Surrogate-model predictions

Pm-3m ScPd3(110) on C2/m Ti8Se3(20-1)
functional: estimated r2SCAN+rVV10
work of separation: 4.29 J/m²

Pm-3n Mo3Si(110) on P63/m Ti3Se4(10-10)
functional: estimated r2SCAN+rVV10
work of separation: 2.47 J/m²